Machine-learning estimates, not calculations

With ML-r²SCAN+rVV10, we obtain for P63/mmc Mg(10-10) on I4/mcm TlInSe2(100) (remark: this method failed a lab check: work of separation) a work per unit area to separate the interface into two free surfaces of 0.74 J/m2. Calculations on a Pb (111)/Hf5Ge3 (0001) stack with ML-r²SCAN+rVV10 yield a work per unit area to separate the interface into two free surfaces of 2.07 J/m2.